Estimates, from a fitted model

IIRC the ML-estimated thermal conductivity of HgSe0.72S0.28 is around 0.0095 W/(cm K).